Estimates, from a fitted model

Columns: ML-estimated thermal conductivity k [W/mK]; ML-estimated formation enthalpy [eV/atom]; ML-estimated shear modulus [GPa]; ML-estimated highest optical phonon frequency [cm-1]; ML-estimated Debye temperature [K]
LuScSi2O7: 6.3 -3.54 72 1100 563
Eu3SiClS6: 1.37 -1.89 25 520 252
Zr1.12Ir0.931Rh0.049Sb0.9: 6.9 -1.02 72 230 291
K2PdI6: 0.69 -0.83 4.9 200 110
Eu4Er2Ge2O13: 3.69 -3.25 65 720 392
Ba1.08Sr1.92FeIr2O8.5: 1.89 -2.08 53 700 331
Nb0.3Ti0.7As: 9.2 -0.92 76 310 419
Ca7La6Si6PtO30: 2.26 -3.38 50 950 453
Cd0.02Hg0.98Se: 1.13 -0.24 15 160 148
NaCo2Se2: 2.71 -0.53 19 280 221
Tm3Ni3As4: 8.2 -1.05 56 260 297
Sr2SnSe4: 0.94 -1.49 17 240 196
V4GaO8: 4.03 -2.51 78 730 599
Sb5NO10: 2.16 -1.41 44 980 343
GeO: 6.4 -1.41 33 570 380
TmNiSb0.92Cd0.08: 2.73 -0.90 59 210 315